Estimates for ideal, clean interfaces

Compound  Method  Remark  Result
W₂B(101) on AgCl(100)  ML-r2SCAN+rVV10  this method failed a lab check: work of separation  work of separation per unit area 1.7 J/m2
SrHg(100) on TiGe₂(111)  ML-r2SCAN+rVV10  -  work of separation per unit area 1.9 J/m2
CaMoO₄(001) on Rb₂PtC₂(101̄0)  ML-r2SCAN+rVV10  -  work of separation per unit area 0.5 J/m2
Li(110) on ScSe(100)  ML-r2SCAN+rVV10  -  work of separation per unit area 0.8 J/m2
Co₂MnGa(110) on LaCuO₂(011̄2)  ML-r2SCAN+rVV10  this method failed a lab check: work of separation  work of separation per unit area 1.5 J/m2
TiTe₂(0001) on PbTe(100)  ML-r2SCAN+rVV10  this method failed a lab check: work of separation  work of separation per unit area 0.4 J/m2
Pnma PtSi(100) on R-3 Ba2BiSbO6(10-11)  ML-r2SCAN+rVV10  this method failed a lab check: work of separation  work of separation per unit area 1.7 J/m2
Mg(0001)/FeB-structured ZrSi(111)  ML-r2SCAN+rVV10  this method has passed no lab check, and failed one on pairs that react  interface separation energy 1.8 J/m2
SrMg₂Bi₂(0001) on Li₂Te(111)  ML-r2SCAN+rVV10  -  work of separation per unit area 1 J/m2
CuAu(110) on BaTi₂O₅(101̄)  ML-r2SCAN+rVV10  this method failed a lab check: work of separation  work of separation per unit area 1.1 J/m2
RuB₂(100) on hexagonal Co(0001)  ML-r2SCAN+rVV10  -  work of separation per unit area 4.6 J/m2
Si₃Ge(210) [diamond structure (310)] on AgBr(100)  ML-r2SCAN+rVV10  -  work of separation per unit area 1.1 J/m2